Rb2Zn2Be2C3O11 [Imma] (at 300 K) was studied in ML-r²SCAN, where its median group velocity of heat-carrying phonons equals 2.21 km s⁻¹.

Be3F3N [Pm-3m, no. 221] (evaluated at temperature T = 300 K) was studied in ML-r²SCAN, where its median group velocity of heat-carrying phonons equals 5.85 km s⁻¹.

Hf8Li16Mo7O48W [P1, no. 1] (evaluated at temperature T = 300 K) was studied in ML-r2SCAN+U, where its median group velocity of heat-carrying phonons equals 2.96 km s⁻¹.

F2O3Sr4 [C2/m, no. 12] (evaluated at temperature T = 300 K) was studied in ML-r²SCAN, where its median group velocity of heat-carrying phonons equals 2.57 km s⁻¹.

Within ML-r2SCAN+U, Cu3NiO6 [P21] (at 300 K) is found to have a median group velocity of heat-carrying phonons of 3.40 km s⁻¹.

Within ML-r2SCAN+rVV10, AsRhTh [F-43m, no. 216] (evaluated at temperature T = 300 K) is found to have a median group velocity of heat-carrying phonons of 1.96 km s⁻¹.

Mn2TiS6 [C2/m] (at 300 K) was studied in ML-r2SCAN+rVV10, where its median group velocity of heat-carrying phonons equals 3.21 km s⁻¹.

Within ML-r2SCAN+U, Mn2O9Sr3Ti [P-3m1, no. 164] (evaluated at temperature T = 300 K) is found to have a median group velocity of heat-carrying phonons of 3.81 km s⁻¹.